Estimated by a model fitted to DFT

We ran ML-estimated r2SCAN+rVV10 on Re (0001) [P63/mmc] covered by Nb2C (100) [Pnma] and found that its work of separation is 3.9 J/m2. When Fdd2 PtF4(010) on R3m MoS2(0001) is calculated with ML-estimated r2SCAN+rVV10, the work of separation is 0.4 J/m2. When Sr2Nb5O9 (001) [P4/mmm] covered by TaNi2 (001) [I4/mmm] is calculated with ML-estimated r2SCAN+rVV10, the work of separation is 1.8 J/m2. When WSi2 (110) [I4/mmm] covered by Co2MnSi (110) [Fm-3m] is calculated with ML-estimated r2SCAN+rVV10, the work of separation is 4.1 J/m2. We ran ML-estimated r2SCAN+rVV10 on AgGaS2 (103) [I-42d] covered by TaO2 (100) [P42/mnm] (remark: this method failed a lab check: work of separation) and found that its work of separation is 1 J/m2. We ran ML-estimated r2SCAN+rVV10 on P63/mmc Tl(10-10) on F-43m AgI(110) (remark: this method failed a lab check: work of separation) and found that its work of separation is 0.5 J/m2. When FeP2 (001) [Pnnm] covered by SrPd2 (111) [Fd-3m] is calculated with ML-estimated r2SCAN+rVV10 (remark: this method failed a lab check: work of separation), the work of separation is 2.4 J/m2. When Ir (110) [Fm-3m] covered by ScB2 (11-20) [P6/mmm] is calculated with ML-estimated r2SCAN+rVV10, the work of separation is 4.8 J/m2. When MgAl2C2 (0001) [P-3m1] covered by TiSe (10-10) [P63/mmc] is calculated with ML-estimated r2SCAN+rVV10 (remark: this method failed a lab check: work of separation), the work of separation is 0.5 J/m2. When NdGaO3 (001) [Pnma] covered by Al (110) [Fm-3m] is calculated with ML-estimated r2SCAN+rVV10 (remark: this method failed a lab check: work of separation), the work of separation is 1.9 J/m2. We ran ML-estimated r2SCAN+rVV10 on LaBO3 (101) [Pnma] covered by Ta5N6 (10-10) [P63/mcm] (remark: this method failed a lab check: work of separation) and found that its work of separation is 2 J/m2. When Hf3Ge (100) [P42/n] covered by LuRh2 (110) [Fd-3m] is calculated with ML-estimated r2SCAN+rVV10, the work of separation is 4.6 J/m2. When P63/mmc NiAs(10-10) on I-43d Bi4Si3O12(110) is calculated with ML-estimated r2SCAN+rVV10 (remark: this method failed a lab check: work of separation), the work of separation is 0.6 J/m2. When Zr (0001)/TaN-terminated Ta2N (−12−11) is calculated with ML-estimated r2SCAN+rVV10 (remark: this method has passed no lab check, and failed one on pairs that react), the work of separation is 4.4 J/m2. When Co (0001) [P63/mmc] covered by BaMoO3 (111) [Pm-3m] is calculated with ML-estimated r2SCAN+rVV10, the work of separation is 3.1 J/m2. When ZrW2 (110) [Fd-3m] covered by ScB12 (110) [Fm-3m] is calculated with ML-estimated r2SCAN+rVV10, the work of separation is 6.5 J/m2.